To the reader: each result here is what a machine-learned model estimates the named functional would give, not a calculation or measurement. Some random noise has been added.

The table lists the ML-DFT-HSE06 E_bind (> 0 is attractive) for neutral pair from neutral constituents for the Re–Na complex (Re_In–Naᵢ) in bixbyite In₂O₃ (Ia-3, No. 206) as -0.4 eV.
Note on an interface between a-Y₂Zr₂O₇ and Si₃Ge(001) containing the P_Si substitutional defect (remark: an idealized interface; a learned potential made the glass): segregation energy (negative when the best interface site is more stable than a site inside the semiconductor) with ML-DFT-r2SCAN is -0.6 eV.
Here the relaxed work of separation (cost per unit area of detaching the film, with the impurity on the more favourable face) for an interface holding C at 2.4 atoms per nm² between Ir(111) and rock salt-structured TiN(110) (remark: not checked against measurements) is given by ML-DFT-r2SCAN as 3.0 J m-2.
The table lists the ML-DFT-r2SCAN relaxed work of separation (cost per unit area of detaching the film, with the impurity on the more favourable face) for the K(110)/Sc-ended aluminium diboride-structured ScB₂(0001) stack with a sheet density of 2.7e14 N atoms per cm² between the layers (remark: not checked against measurements) as 0.8 J m-2.
For diamond-cubic Ge (Fd$\bar{3}$m) containing one Mn atom in an interstitial position attached to the vacancy-dopant cluster PV (remark: all defects neutral), the binding energy of the added interstitial expected from ML-DFT-HSE06 is 4.06 eV.
Based on ML-DFT-r2SCAN, the segregation energy (dopant energy at the best interface site minus that inside the semiconductor) for a single As atom replacing Si at the junction of a-Y₀.₆B₀.₄O₁.₅ and Si(100) (remark: an idealized interface; a learned potential made the glass) is estimated at about -0.4 eV.
System: the complex formed by F on the O site and Zn in an interstitial position in alpha-quartz SiO$_{2}$ (P3$_{2}$21); functional: ML-DFT-HSE06; binding energy (positive if they attract) (between neutral defects): 0.59 eV.
Based on ML-DFT-r2SCAN, the separation energy per unit area (after relaxation, impurity kept on the side that minimizes the energy) for Re(0001) in contact with zircon-structured YVO₄(100) across an interface containing Cr at an areal density of 3.4 nm^-2 (remark: not checked against measurements) is estimated at about 1.06 J m-2.
Question: For an interstitial Cr atom bound to a vacancy whose nearest neighbours include four Se in diamond-cubic germanium, what is the neutral-interstitial binding energy in ML-DFT-HSE06? Answer: 2.1 eV.
Within the ML-DFT-r2SCAN approximation, the interface segregation energy (lowest-energy interface site minus semiconductor bulk site) for a single N interstitial in the interfacial region of Hf₅Si₃/Ge(111) (remark: an idealized interface) takes the value -2.5 eV.
Modelling a single Fe interstitial at the interface of YGe on SiGe(100) (remark: an idealized interface) with ML-DFT-r2SCAN, one finds that the segregation energy (negative when the best interface site is more stable than a site inside the semiconductor) is -1.9 eV.
Next is Ag at an interstitial site at the plane of contact between Ti₃Sb (relaxed from COD 1531827) and Si(100) (remark: an idealized interface), where ML-DFT-r2SCAN puts the segregation energy (dopant energy at the best interface site minus that inside the semiconductor) at -1.9 eV.
